Read every value below as a machine-learned estimate of what the stated method would give, not as a calculation or measurement. Some random noise has been added.

The ML-predicted HSE06 prediction for the binding energy (neutral pair relative to its separate neutral parts, positive if bound) of monolayer WS2 containing a single Al adatom and an extra Zr atom on the monolayer as nearest neighbours is 2.9 eV.
The ML-predicted HSE06 prediction for the defect-pair binding energy (all species neutral, positive for attraction) of an extra F atom between lattice sites and one B atom in an interstitial position in adjacent positions in the GeO2 (P42/mnm) lattice is about 4.2 eV.
The ML-predicted r2SCAN bulk-to-interface transfer energy (dopant energy at the best interface site minus that in the semiconductor) for the ErSb/Si(110) interface with the As-on-Si substitution (remark: an idealized interface) is -1.8 eV.
For the relaxed film-substrate work of separation for a layer of Au(001) on a substrate of V-ended aluminium diboride-type VB2(0001) with a sheet density of 4.3e14 N atoms per cm² sandwiched between them (remark: this method has passed no lab check, and failed one on pairs that react), the ML-predicted r2SCAN+rVV10 value is about 2.23 J/m2.
Here the binding energy (drop in energy from two distant neutral defects to one neutral pair) for the In vacancy paired with interstitial Cu at nearest-neighbour distance in bixbyite In2O3 is given by ML-predicted HSE06 as 5.63 eV.
With the ML-predicted r2SCAN functional, the segregation energy per atom (most stable interface position minus a position inside the semiconductor) for a single B atom replacing Ge at the interface between YGa6 and Ge(001) (remark: an idealized interface) works out to -0.8 eV.
For lithium niobate-type LiTaO3(11-20) covered first with 13.5 atoms/nm² of F and then with Ni(001) (remark: not checked against measurements), the ML-predicted r2SCAN relaxed separation energy per unit area is 0.7 J/m2.
Our ML-predicted HSE06 estimate of the pair binding energy (neutral charge states, negative if unbound) for the nearest-neighbour pair of a single Na interstitial and one H atom in an interstitial position in germanium is about 0.7 eV.
The predicted binding energy (energy released when two neutral defects form a neutral pair) for one Cr atom in place of a host Si atom adjacent to interstitial H in SiGe, ordered as zinc blende (the real alloy is random), using ML-predicted HSE06, is 2.3 eV.
Based on ML-predicted HSE06, the neutral-pair binding energy (positive when the pair is more stable than its separate neutral parts) for SiGe (F-43m) with Se occupying one Si site sitting right next to the C_Si substitutional defect is estimated at about 0.4 eV.
Our ML-predicted HSE06 estimate of the attachment energy (one extra neutral interstitial joining a neutral cluster, positive if bound) for the defect in germanium made by adding an interstitial C atom to a vacant site bordered by three In in substitutional positions is 3.4 eV.
Going by ML-predicted HSE06, the attachment energy (one extra neutral interstitial joining a neutral cluster, positive if bound) for one F atom in an interstitial position trapped by the Be4V cluster in Si should be about 3.50 eV.
Modelling the S_Si substitutional defect at the boundary between Si(111) and a film of ZrGe (remark: an idealized interface) with ML-predicted r2SCAN, one finds that the segregation energy (best interface site versus semiconductor bulk, negative values favour pile-up) is about -3.2 eV.
The value we adopt for the ML-predicted HSE06 pair binding energy (neutral charge states, negative if unbound) of substitutional F on the Si site immediately neighbouring a single Cr atom replacing Ge in SiGe (F-43m) is 1.7 eV.
